Within ML-RPBE, the (010) surface of ZnAl6Si2 (space group C2/m) is found to have a RPBE adsorption energy of C of 2.61 eV.